A fitted model's guesses for materials that may not exist (not first-principles results)

According to ML-r2SCAN+rVV10, NaInSnS4 (sodium indium tin sulfide) in I-4, No. 82 has an effective mass of a hole (m*h) of 1.84 mₑ. At the ML-r²SCAN level, Nb2RuAl3 intermetallic in P6_122, No. 178 shows an estimated band gap of 0.00 eV. According to ML-r2SCAN+rVV10, Cmcm ZrSi2 (001) deposited on P-3m1 Ti2O (01-11) (remark: this method failed a lab check) has a work of interfacial separation of 2.85 J m⁻². At the ML-r²SCAN level, Er2ZnGe in P4/mmm shows a shear elastic modulus of 42.9 GPa.